According to ML-r2SCAN+rVV10, rhombohedral RbLaS₂(0001) with a B2 TmTl(110) overlayer, lattice match 2 (remark: this method failed a lab check) has a work of separation of 0.2 J/m².

According to ML-r2SCAN+rVV10 with HSE06 band edges, orthorhombic BaAu₂P₄(001)/orthorhombic GdAlO₃(100) (remark: 4f levels left out) has a valence offset (film less substrate) of 3.4 eV.

At the ML-r2SCAN+rVV10 level, α-Ti₃SiC₂(0001) with a cubic CeO₂(111) overlayer (remark: this method failed a lab check) shows a work of separation of 3.8 J/m².

At the ML model of the study of a defect (r2SCAN, against HSE06's band edges, with one trapped carrier's self-interaction removed) level, a vanadium-for-Mg substitution in magnesium selenide (Fm3̄m, #225) (remark: further charges may be stable) shows a defect's formation energy in mid-gap, under the growth that favours it of 0.3 eV.

At the ML-DFT-HSE06 level, BiCuSe₂ (Pnma, #62) shows an estimated band gap of 1.1 eV.

According to ML-DFT-r2SCAN, dilute-limit Ga incorporation in cobalt (Fm3̄m, #225) has a heat of solution from its element of -0.5 eV.

At the ML-r2SCAN with hybrid band edges level, amorphous Zn0.6Ho0.4O1.2 on InAs (remark: a learned potential made the glass; this method failed a lab check; 4f levels left out) shows an electron barrier of 1.8 eV.

According to ML-r2SCAN with HSE06 band edges, the interface between TiRu and 3C-SiC(110) (remark: this method failed a lab check) has an electron barrier of 0.4 eV.

According to ML-DFT-r2SCAN, Y₄Ga₂N (I4/mmm, #139) has a formation energy of -0.9 eV/atom.

At the ML-DFT-r2SCAN level, B₂₂P₃S₄ (R3̄m, #166) (temperature: 300) shows a mean lattice thermal conductivity with one isotope of each element at 300 K by the Boltzmann equation in r2SCAN of 98 W/(m K).

At the ML-r2SCAN+rVV10 level, B11H11NO3S2 (P-1) shows a hole mass of 9 m_e.

According to ML-DFT-r2SCAN, a Mg₃Ti/a-HfO₂ stack (remark: a learned potential made the glass; this method failed a lab check) has an effective work function of 3.3 eV.

According to ML-r2SCAN+rVV10, amorphous Ta56Nb22Si22 oxide (remark: a learned potential made the glass) has a Young's modulus of 78 GPa.

At the ML-DFT-r2SCAN level, dilute-limit Mo incorporation in ω-hafnium shows a heat of solution from its element of 1.0 eV.

At the ML-DFT-r2SCAN level, Ta₆Mo₅Co (Immm, #71) shows a plasma frequency of 4.6 eV.

At the ML-r2SCAN+rVV10 with HSE06 band edges level, hexagonal Co(101̄1) on orthorhombic InPO₄(010) (remark: this method failed a lab check) shows an electron barrier of 1.5 eV.